1. triclinic In6Al2Sr3Ba9P16 in P-1, #2: ML-r²SCAN cohesive energy per atom 3.81 eV atom⁻¹
2. La4CoOs in P21/c: ML-r²SCAN figure of merit ρ0λ 29.1 ×10⁻¹⁶ Ω m²